Compound  Space group  Functional  Refractive index at 589 nm
Y(SeS$_{4}$)F  C2/m  ML-r²SCAN shifted to the HSE06 gap  2.61
Cs$_{2}$TlSb  Imm2  ML-r²SCAN+rVV10 shifted to the HSE06 gap  2.77
KLiBeTe$_{2}$  I-4m2  ML-r²SCAN+rVV10 shifted to the HSE06 gap  2.49
Ba$_{3}$SrCa$_{2}$S$_{6}$  C2/m  ML-r²SCAN+rVV10 shifted to the HSE06 gap  2.22
Na$_{3}$Ca$_{2}$CdPo$_{3}$F$_{3}$  P4/nmm  ML-r²SCAN shifted to the HSE06 gap with spin–orbit coupling  2.83
Na2WS2O11  P212121  ML-r²SCAN shifted to the HSE06 gap  1.76
C$_{10}$H$_{8}$N$_{2}$O$_{5}$  Ima2  ML-r²SCAN+rVV10 shifted to the HSE06 gap  1.96
Y$_{2}$Cd$_{7}$Cu$_{14}$Sn$_{7}$Te$_{23}$S$_{8}$  P-1  ML-r²SCAN+rVV10 shifted to the HSE06 gap  3.49
C$_{12}$H$_{6}$O$_{4}$S$_{2}$  Cm  ML-r²SCAN+rVV10 shifted to the HSE06 gap  1.99
BaSiOF4  R3  ML-r²SCAN shifted to the HSE06 gap  1.53
C$_{4}$N$_{2}$OF$_{4}$  P-1  ML-r²SCAN+rVV10 shifted to the HSE06 gap  1.71
NaRbMn(CO$_{3}$)(NbO$_{4}$)  P2$_{1}$  ML-r²SCAN+U shifted to the HSE06 gap  1.83
CsNiIrH$_{6}$  F-43m  ML-r²SCAN shifted to the HSE06 gap with spin–orbit coupling  2.14
Ag2CS3  P21/c  ML-r²SCAN shifted to the HSE06 gap  2.71
CaCrAs$_{2}$O$_{7}$  P2$_{1}$/c  ML-r²SCAN+U shifted to the HSE06 gap  1.80
SrSc$_{2}$PdO$_{6}$  P2$_{1}$/c  ML-r²SCAN shifted to the HSE06 gap  2.31
RbSc$_{2}$CrS$_{4}$  P-1  ML-r²SCAN+U shifted to the HSE06 gap  2.64
C$_{10}$H$_{5}$BrF$_{2}$N$_{2}$OS  P-1  ML-r²SCAN+rVV10 shifted to the HSE06 gap  1.95
Fr$_{3}$AcInBiSe$_{6}$  Pc  ML-r²SCAN shifted to the HSE06 gap with spin–orbit coupling  2.87
Cs$_{2}$Rb$_{2}$Mn$_{3}$VCl$_{13}$  R-3  ML-r²SCAN+U+rVV10 shifted to the HSE06 gap  1.74
Ag$_{5}$Li$_{2}$EuF$_{10}$  Pnma  ML-r²SCAN shifted to the HSE06 gap  1.75
KCd$_{4}$P$_{3}$  R-3m  ML-r²SCAN shifted to the HSE06 gap  3.71
SrCu(AsO$_{4}$)(OH)  P2$_{1}$2$_{1}$2$_{1}$  ML-r²SCAN shifted to the HSE06 gap  1.79
Rb$_{3}$KCl$_{4}$  Cmmm  ML-r²SCAN+rVV10 shifted to the HSE06 gap  1.56
Ba2Mn2As2O  R3  ML-r²SCAN shifted to the HSE06 gap  3.53
Tl$_{3}$Bi$_{2}$Br$_{9}$  C222  ML-r²SCAN shifted to the HSE06 gap with spin–orbit coupling  2.59
Ba$_{3}$ReO$_{5}$Br$_{2}$  Cmcm  ML-r²SCAN shifted to the HSE06 gap  1.90
BaTa$_{2}$Se$_{6}$  C2/m  ML-r²SCAN+rVV10 shifted to the HSE06 gap  3.70
YMnAg$_{2}$F$_{12}$  C2/c  ML-r²SCAN shifted to the HSE06 gap  1.94
KNaSO$_{4}$  I-4  ML-r²SCAN shifted to the HSE06 gap  1.47
SrCa$_{2}$AsCl$_{3}$  P4/mmm  ML-r²SCAN+rVV10 shifted to the HSE06 gap  2.21
Ca4SbNSe  Cmcm  ML-r²SCAN+rVV10 shifted to the HSE06 gap  2.93